# A fitted model's guesses for materials that may not exist

[ML-r2SCAN+rVV10] Ru(10-10) contact to ML Sb2Te3: unrelaxed W_sep = 3.45 J/m^2
[ML-r²SCAN] SrNbWO6 [P212121, No. 19], V_O^{0} defect, O-rich regime: ΔEf = 5.41 eV
[ML-r²SCAN] MgCuF4 [I4/mcm, No. 140], one magnesium and one copper atom with their lattice sites swapped, charge: 0: energy required to interchange two atoms on nearby lattice sites = 0.89 eV
[ML-r2SCAN+U] MoSi2O6 [C2/c, No. 15], V_O^{0} defect, O-rich regime: ΔEf = 5.06 eV